Rough figures, taken from calculations and perturbed at random

crystal & space group & case & method & remark & transition level (2+/0) above Ev [eV] \\
\hline
monoclinic HfO2 & #14 & tungsten incorporated on the hafnium sublattice neighboring strontium incorporated on the hafnium sublattice & approximate HSE & the host may rearrange around Sr_Hf–W_Hf(+2) & 0.7 \\